Task: estimate the ML-r²SCAN+U and HSE06 result for CaCrFe6Si13HO38 in P21/m.
Answer: low-frequency dielectric constant 7.2

Q: What does ML-DFT (r2SCAN) give for the Co_P + P_Co antisite pair in Nd<sub>2</sub>CoP<sub>2</sub> in C2/m, #12 (charge: 0)?
A: The formation energy of a close antisite pair is 2.86 eV.

Q: What does ML-r²SCAN+rVV10 give for the (103) surface plane of LiCaMgInTe<sub>4</sub> in I-4, #82?
A: The specific surface energy is 0.46 J m⁻².

Task: estimate the ML-DFT (r2SCAN) result for the point defect v<sub>Se</sub><sup>0</sup> in Sr<sub>2</sub>SeO<sub>5</sub> in Cmc2<sub>1</sub>, #36 (Se-rich).
Answer: E<sub>form</sub> 5.84 eV